A lanthanum-for-lead substitution (La_Pb) in PbCuScSe2S [No. 63] (under the most favorable growth conditions for the defect) was studied in ML-r2SCAN+rVV10 with HSE06 band edges (remark: further charges may be stable), where its formation energy with Fermi level in mid gap equals 0.5 eV.